Estimated by a model fitted to DFT

Ba on Hf's site next to interstitial K in HfO2 [Pca21] was studied in ML-predicted DFT-HSE06, where its E$_{b}$ for Ba$_{\mathrm{Hf}}$ (q = 0) + K$_{\mathrm{i}}$ (q = +1) ⇌ (Ba$_{\mathrm{Hf}}$-K$_{\mathrm{i}}$) (q = +1) (energy released on pairing) equals 0.49 eV.
Within estimated DFT-HSE06, a nearest-neighbor Zr$_{\mathrm{C}}$–Be$_{\mathrm{i}}$ pair in 4H-CSi (remark: shallow levels aren't counted) is found to have a (+2/0) defect level above the top of the valence band of 2.18 eV.